Ru3W5 (space group P4/mmm) by ML-r2SCAN meta-GGA => optical reflectivity R at 550 nm 60.3 %
BeIn2Te4 (space group I-4) by ML-r2SCAN meta-GGA => mass-specific isochoric heat capacity at 298 K 0.218 J g⁻¹ K⁻¹
ScB3N4 (space group Cm) by ML-r2SCAN meta-GGA => slope of E_g versus pressure -1 meV/GPa
PaLi3O4 (space group Fmmm) by ML-r2SCAN shifted to the HSE06 gap => direct absorption edge (α = 1 μm⁻¹) 5.52 eV